Properties predicted by machine learning for possibly hypothetical materials (not simulated directly)

We ran ML-r2SCAN+rVV10 on non-crystalline Ti$_{19.8}$Al$_{16.2}$O$_{64}$ (remark: a learned potential made the glass) and found that its modulus of elasticity in tension is 142 GPa.

We ran ML-r2SCAN+rVV10 on non-crystalline Sn$_{15.7}$Zn$_{11.9}$Ti$_{9.7}$O$_{62.7}$ (remark: a learned potential made the glass) and found that its modulus of elasticity in tension is 118 GPa.